Estimated by a model fitted to DFT

baddeleyite (zirconium(IV) oxide), F-W pair (F_O–W_Zr); surrogate HSE06 (remark: shallow levels aren't counted); (−1/−2) CTL above the VBM: 5.14 eV
monoclinic hafnium(IV) oxide in P21/c, Ba-C pair (Ba_Hf–C_Hf); estimated HSE06 (remark: shallow levels aren't counted); (−2/−4) CTL above the VBM: 4.74 eV
bixbyite diindium trioxide in Ia-3, Ca-Ta pair (Ca_In–Ta_In); ML-estimated HSE06 (remark: shallow levels aren't counted); (+2/+1) CTL above the VBM: 0.04 eV
beta-Ga2O3 in C2/m, Zn on Ga's site next to interstitial Ni; ML-estimated HSE06 (remark: shallow levels aren't counted); (0/−1) CTL above the VBM: 3.71 eV
h-BN in P63/mmc, Hf on B's site next to interstitial vanadium (V, which isn't a vacancy); surrogate HSE06 (remark: shallow levels aren't counted); (+2/+1) CTL above the VBM: 2.18 eV
theta-aluminum(III) oxide, Zr-Li pair (Zr_Al–Li_i); estimated HSE06 (remark: shallow levels aren't counted); (0/−2) CTL above the VBM: 6.55 eV
InGaZnO4 (indium gallium zinc oxide) in P2/m, Sn-Sr pair (Sn_Zn–Sr_Ga), ordered alloy; ML-estimated HSE06 (remark: shallow levels aren't counted); (+2/+1) CTL above the VBM: 0.18 eV
HfZrO4 (hafnium zirconate) in Pc, Sb-C pair (Sb_Hf–C_i), ordered alloy; ML-HSE06 (remark: shallow levels aren't counted); (−1/−3) CTL above the VBM: 4.29 eV
3C-carborundum, Be-Li pair (Be_Si–Li_i); estimated HSE06 (remark: shallow levels aren't counted); (0/−1) CTL above the VBM: 0.56 eV
alpha-quartz SiO2 in P3221, Mg on Si's site next to Nb on Si's site; ML-estimated HSE06 (remark: shallow levels aren't counted); (+1/0) CTL above the VBM: 1.98 eV